Compound, Symmetry, Theory, Debye temperature [K]
Rb5Pr4Si4O16F, P-1, ML-r2SCAN meta-GGA, 379
Al2Ru3Pd3, Pmmm, ML-r2SCAN meta-GGA, 432
YCuLa, P63/mmc, ML-r2SCAN meta-GGA, 202
Fr2PtS2, Immm, ML-r²SCAN+rVV10, 157
CrMnGeC, P-3m1, ML-r2SCAN meta-GGA, 533
Y6Pd2Al, Immm, ML-r2SCAN meta-GGA, 250
Ca2GaAsSe5, Cmc21, ML-r²SCAN+rVV10, 262
Ca2PtAl3Ge4, P-43m, ML-r2SCAN meta-GGA, 278
Rb2PbCl6, Fm-3m, ML-r²SCAN+rVV10, 165
Sc2ZrNiAg2Ga3, Amm2, ML-r2SCAN meta-GGA, 329
Ni5Sn, C2/m, ML-r2SCAN meta-GGA, 414
Mg3Ga2Te6, R3, ML-r²SCAN+rVV10, 184
NbPt6Zn, P4/mmm, ML-r2SCAN meta-GGA, 308
La2AuCu, P21/m, ML-r2SCAN meta-GGA, 141
La2IrAg, Pnma, ML-r2SCAN meta-GGA, 153
Zr2AlAs, Amm2, ML-r2SCAN meta-GGA, 422
ZrV2Zn4, I4/mmm, ML-r2SCAN meta-GGA, 437
Li2Mg2Hf, I4/mmm, ML-r2SCAN meta-GGA, 323
BaMo2(PO4)3, P1, ML-r²SCAN+U, 421
Y2IrPd3Sn2, P3m1, ML-r2SCAN meta-GGA, 263
Ti6MoCo, I4/mmm, ML-r2SCAN meta-GGA, 391
Sr12Ta5Cr5N4, Im-3m, ML-r2SCAN meta-GGA, 257
SrZn3Pt5W2Au3, Amm2, ML-r2SCAN meta-GGA, 239
Ca2MgZnTe2O10, Ima2, ML-r2SCAN meta-GGA, 508